Approximate values: calculated results with some random noise added.

Going by approximate r²SCAN, the segregation energy per defect for the C-doped Mo Σ13(510) GB (C_Mo at the tight site) should be -1.1 eV.
In approximate r²SCAN, the segregation energy per defect associated with a (10-15) grain boundary in Ru with O in hole 2 and S for its roomy atom and C for its tight atom is -1.22 eV.
We consider a (10-12) GB in ruthenium missing its loosely packed atom, for which the approximate r²SCAN (Ansatz, on a learned potential's structure, grain ang: 16, mesh ang: 50, relaxed ang: 10) segregation energy per defect is about -0.84 eV.
If you need the segregation energy per defect for the Σ3(112) grain boundary of tungsten with solute N in interstice 1, approximate r²SCAN (Ansatz, on a learned potential's structure, mesh ang: 32, spin orbit: True) gives -2.17 eV.
According to approximate r²SCAN (Ansatz, relaxing), the segregation energy per defect for the second variant of the (11-23) grain boundary in ruthenium with sulfur occupying interstice 1 equals about -3.0 eV.
In the approximate r²SCAN (Ansatz, relaxing) description of the Σ3(111) grain boundary of iridium with solute C in interstice 1, the segregation energy per defect is about -0.52 eV.
With the approximate r²SCAN functional, the segregation energy per defect for the W Σ3(112) grain boundary with P substituted at the tight site works out to about -1.2 eV.
For reference, the approximate r²SCAN (Ansatz, on a learned potential's structure, coarse mesh) segregation energy per defect for the Ru (11-23) grain boundary with S at interstitial site 2 is about -2.10 eV.
With approximate r²SCAN (VASP, on a learned potential's structure, cutoff ev: 450, mesh ang: 32), the segregation energy per defect for a Σ27(115) grain boundary in Cu with O in hole 2 and S for its roomy atom is -0.71 eV.
The approximate r²SCAN (VASP, on a learned potential's structure, coarse mesh) value of the segregation energy per defect for the Ru (20-21) GB with O interstitials at sites 1 and 2 is -1.3 eV.
At the approximate r²SCAN (Ansatz) level, the segregation energy per defect for the Co Σ9(221) GB with two C interstitials (sites 1 and 3) is -0.11 eV.
